Approximate values: calculated results with some random noise added.

The approximate HSE06 metastable charge-state transition level (+2/+1) referenced to the VBM for a F–S defect pair (F_O–S_O) in baddeleyite-type hafnium dioxide (remark: a level of F_O–S_O may be missing) is 1.4 eV.
The metastable charge-state transition level (+4/+3) referenced to the VBM that approximate HSE06 assigns to an Al–Cl defect pair (Al_Zr–Cl_O) in baddeleyite (zirconium oxide) (remark: the host may rearrange around Al_Zr–Cl_O(+4)) is 1.35 eV.
Based on approximate r2SCAN, the metastable charge-state transition level (−3/−4) referenced to the VBM for a Ca–Sr defect pair (Ca_Hf–Sr_Hf) in baddeleyite-type hafnium dioxide is estimated at about 1.0 eV.
If approximate HSE06 is used for Si on N's site next to interstitial O in beta-Si3N4 (P63/m) (remark: Si_N–O_i can rearrange into a lower defect), the resulting metastable charge-state transition level (0/−1) referenced to the VBM is about 2.1 eV.
According to approximate r2SCAN, the metastable charge-state transition level (−1/−2) referenced to the VBM for a Zr–N defect pair (Zr_Al–N_i) in w-aluminium nitride equals 3.77 eV.
Applied to a N–Si defect pair (N_O–Si_La) in hexagonal lanthanum(III) oxide, approximate HSE06 gives the metastable charge-state transition level (+2/+1) referenced to the VBM as about 2.1 eV.
With the approximate r2SCAN functional, the metastable charge-state transition level (−1/−2) referenced to the VBM for a Sn–vacancy defect pair (Sn_Ga–V_Ga) in beta-gallia (remark: Sn_Ga–v_Ga can rearrange into a lower defect) works out to about 0.24 eV.
The metastable charge-state transition level (+1/0) referenced to the VBM that approximate r2SCAN assigns to a C–Sc defect pair (C_N–Sc_Al) in w-aluminium nitride is 0.5 eV.
